Surrogate-model predictions

surrogate r2SCAN+rVV10 gives the TbHg (100)/ZrW$_2$ (100) interface a work of separation (WoS) of 3.74 J/m2.